Estimates, from a fitted model

compound | ML-estimated high-frequency dielectric constant
LaMn4PS3O10 3.5
TbYO3 3.9
MnBi0.06Sb1.94Te4 30
Fe2Mo3S8 14
KBa4W2N7 5.2
Sn0.9Nb0.1O2 [I4_1/amd, #141] 4.1
Pb0.1Sn0.9Te 45
As6CeS11 8.0
Sr2Mg2Fe12O22 4.8
Al2FeTe4 7.9
Ba2Zn2Fe12O22 4.9
Cs2CrF5 2.1
TaI3Cl8 4.4
Al0.1Ga0.9P 9
FeAu2S4 11
Fe0.38Ti1.62O3 [R-3, #148] 6.8
RbZnI3 3.6
diiron triselenide 11
Y4C2S3O7 4.3
Rb3EuMg2GaP4 6.3
Cr1.97Mo0.03O3 5.9
Sr3Zr2TiO9 4.5
Al0.096Bi0.024Ga0.38In0.5P 9
Cu0.92Zn0.08CoO2 8
ZnBi4WO10 5.6
Mg0.08Zn0.92O 3.6
Y0.11Al0.89N 4.4
Pb0.4Sn0.6Se 27
Cl0.7CsF0.3 2.5
BaN [Fm-3m, #225] 8
Ta2ZnSe5 13
SnGe2.91Si0.09Te4 [R3m] 34